| Compound | Space group | Case | Method | Remark | Result |
|---|---|---|---|---|---|
| amorphous Si50Au35B15 oxynitride with 20% N | - | - | ML-r2SCAN+rVV10 | a learned potential made the glass | Young's modulus E 68 GPa |
| ZrMo2O8 | P213 | interstitial H | ML-r2SCAN with HSE06 band edges | further charges may be stable | (+1/0) level relative to the valence band maximum 3.68 eV |
| Pnnm CaCl₂(100)/R3m ZrCl₂(0001) | - | - | ML-r2SCAN+rVV10 | this method failed a lab check | work of separation W_sep 0.12 J/m² |
| amorphous Hf₀.₈Sr₀.₂O₁.₈/1L WS₂ interface | - | - | ML-r2SCAN with hybrid band edges | a learned potential made the glass; this method failed a lab check | conduction band offset ΔEc (positive if lower in WS₂) 2.68 eV |